According to ML-DFT-r2SCAN, YPd14Sb [P4/mmm, no. 123] has a maximum Drude plasma frequency of 3.54 eV.
According to ML-DFT-r2SCAN, Co3Au4 [I4/mmm, no. 139] has a maximum Drude plasma frequency of 6.35 eV.
At the ML-DFT-r2SCAN level, Y6Ga3SnIr6Rh2 [C2/m, no. 12] shows a maximum Drude plasma frequency of 3.47 eV.
According to ML-DFT-r2SCAN, SmRhGa [P-62m, no. 189] has a maximum Drude plasma frequency of 4.18 eV.
According to ML-DFT-r2SCAN, plutonium trihydride [P63/mmc, no. 194] has a maximum Drude plasma frequency of 0.42 eV.
At the ML-DFT-r2SCAN level, Ir2TaAl [P4/mmm, no. 123] shows a maximum Drude plasma frequency of 6.93 eV.
According to ML-DFT-r2SCAN, CuGe2As3 [Imm2] has a maximum Drude plasma frequency of 1.76 eV.
At the ML-DFT-r2SCAN level, ScPtGe [Pnma, no. 62] shows a maximum Drude plasma frequency of 4.88 eV.
According to ML-DFT-r2SCAN, NdNi2Cu2 [P-31m, no. 162] has a maximum Drude plasma frequency of 4.26 eV.
According to ML-r2SCAN+rVV10, TlSn2Sb [P4/mmm, no. 123] has a maximum Drude plasma frequency of 8.24 eV.
According to ML-DFT-r2SCAN, La5Mg4Al4 [I4/m, no. 87] has a maximum Drude plasma frequency of 2.45 eV.
At the ML-DFT-r2SCAN level, Nb2RhZn [P4/mmm] shows a maximum Drude plasma frequency of 6.28 eV.